Values estimated by a neural network (not calculations)

When Sc5Si3 deposited on Si(111), with Te segregated at the interface is calculated with ML-r2SCAN with HSE06 band edges (remark: this method failed a lab check), the Schottky barrier Φn is 0.20 eV.

We ran ML-DFT (r2SCAN) on melt-quenched amorphous Ti0.38Bi0.34Sr0.25Zr0.03O1.11N0.31 (remark: a learned potential made the glass) and found that its DC dielectric constant is 21.8.

When cesium manganese bromide (CsMnBr3) in Pnma is calculated with ML-r2SCAN+U+rVV10 and PBEsol+U, the static k value is 7.9.

We ran ML-DFT (r2SCAN) on Os in Mo at 500 K and found that its Gibbs free energy of grain boundary segregation is -0.93 eV.

We ran ML-G0W0 with spin-orbit coupling on Ra3GeO5 in I4/mcm and found that its predicted band gap Eg is 4.52 eV.

When Cs2I4O11 in R-3 is calculated with ML-DFT (r2SCAN), the conduction-band effective mass is 1.60 m_0.

When GaSb/InxAl1−xAs (x = 0.0625) (substrate: GaAs0.8125Sb0.1875(001)) is calculated with ML-HSE06 + spin-orbit coupling (remark: this method failed a lab check), the valence-band edge of the first layer above that of the second layer is 1.58 eV.

When Al alloyed with V (T = 800 K) is calculated with ML-DFT (r2SCAN), the Gibbs free energy of grain boundary segregation is -0.22 eV.

When a neutral In vacancy in Nb4In3Ni8 in Cmm2 (In-rich) is calculated with ML-DFT (r2SCAN), the formation enthalpy is 1.89 eV.

We ran ML-DFT (r2SCAN) on Pt6B in C2/c and found that its predicted band gap Eg is 0.00 eV.

We ran ML-hybrid DFT (HSE06) on Bi2SrZrO6 in R3 and found that its clamped-ion dielectric permittivity ε(∞) is 4.64.

When PdAg2Au6 in C2/m is calculated with ML-DFT (r2SCAN), the B0 is 144 GPa.

When migration of the hafnium interstitial in HfPdB in F-43m (path: the easiest) is calculated with ML-HSE06 on a learned potential's paths, the migration energy ΔEm is 1.27 eV.

We ran ML-DFT (r2SCAN) on Sr2AlSn in P2_1/m and found that its ħω_p is 2.05 eV.

When the (001) surface of Tl2TiO3 in P2_1/m (from the bulk band edges) is calculated with ML-hybrid DFT (HSE06), the ionisation energy is 4.98 eV.

We ran ML-r2SCAN+rVV10 on ZrNCl monolayer/PdBi2 and found that its unrelaxed work of adhesion is 0.29 J m⁻².